Machine-learning estimates for real and hypothetical materials:

Calculations on Sb<sub>30</sub>Te<sub>29</sub>Si<sub>18</sub>Se<sub>14</sub>S<sub>9</sub> glass with ML-r²SCAN+D3 (remark: a learned potential made the glass) yield a formation energy of -0.11 eV/atom.

With an ML model of a dielectric-dependent hybrid+SOC, we obtain for the β-Al<sub>1.25</sub>In<sub>0.5</sub>Ga<sub>0.25</sub>O<sub>3</sub>/β-Al<sub>1.25</sub>In<sub>0.25</sub>Ga<sub>0.5</sub>O<sub>3</sub> heterojunction grown on β-Ga<sub>2</sub>O<sub>3</sub>(001) (remark: this method failed a lab check) an electron barrier from the first layer into the second of 0.22 eV.

Calculations on Cu vacancy hopping in Cu<sub>3</sub>W<sub>2</sub>O<sub>9</sub> (space group #15) (ion charge: 2, path: the easiest) with ML-HSE06 on a learned potential's paths yield a migration barrier of 1.19 eV.

With ML-r²SCAN+rVV10, from the Fermi surface, we obtain for NbZn4S5 (space group Cmcm) a mean plasma frequency of 1.30 eV.

With ML-HSE06, we obtain for Hf<sub>2</sub>O(AsO<sub>4</sub>)<sub>2</sub> (space group #12) an electronic permittivity of 3.14.

With ML-r²SCAN+U, we obtain for Sr<sub>4</sub>LaTa<sub>4</sub>In<sub>3</sub>Ni<sub>4</sub>O<sub>24</sub> (space group #1) a predicted band gap of 3.73 eV.

Calculations on a solid solution of iridium in molybdenum at a temperature of 600 K with ML-r²SCAN yield a free energy of segregation to grain boundaries of -1.28 eV.

Calculations on LiZnHg2Se2I3 (space group C2) with ML-r²SCAN yield a mean electron mass of 0.266 m_e.

Calculations on SbAu2ScSe2S2 (space group Pmc21) with ML-r²SCANh (remark: without LO-TO splitting) yield a top optical phonon of 349 cm-1.

With ML-r²SCAN, we obtain for the (113) surface of MgRu2Ir3 (space group P4/mmm) a work function of 4.70 eV.

Calculations on the β-(Al<sub>x</sub>Ga<sub>1−x</sub>)<sub>2</sub>O<sub>3</sub> (x = 0.375)/β-(Al<sub>x</sub>Sc<sub>1−x</sub>)<sub>2</sub>O<sub>3</sub> (x = 0.75) heterojunction grown on β-Al<sub>0.5</sub>Ga<sub>1.5</sub>O<sub>3</sub>(−201) with an ML model of a dielectric-dependent hybrid+SOC (remark: this method failed a lab check) yield a hole barrier from the first layer into the second of 0.20 eV.

With ML-r²SCAN, we obtain for the Sr<sub>2</sub>RuO<sub>4</sub> (100) surface (space group #14) a surface energy of 0.75 J/m2.

With ML-r²SCAN, we obtain for Au<sub>2</sub>GeO<sub>3</sub> (space group #36) a bulk modulus of 39.0 GPa.

With ML-r²SCAN, we obtain for Al11In6Si6Ag3O39 (space group P-1) (at 300 K) an isotopically pure lattice thermal conductivity of 2.97 W/(m K).

Calculations on crystalline AuNb on amorphous Al2O3 with ML-r²SCAN (remark: a learned potential made the glass) yield a unrelaxed work of separation of 2.23 J/m².

Calculations on a CrP<sub>2</sub>/AlSb (001) Schottky junction with ML-r²SCAN yield an interface energy of 1.22 J/m².